Within ML-DFT-r2SCAN, YNi3P2 (C2/m) is found to have a predicted VBM–CBM gap of 0.00 eV.
Y5In2Ru5RhAu9 (R3m) was studied in ML-DFT-r2SCAN, where its predicted VBM–CBM gap equals 0.00 eV.
USr2Cs3Se6 (C2/m) was studied in ML-r2SCAN+rVV10, where its predicted VBM–CBM gap equals 1.39 eV.
tetragonal AcSbS (P4mm, No. 99) was studied in ML-DFT-r2SCAN, where its predicted VBM–CBM gap equals 0.00 eV.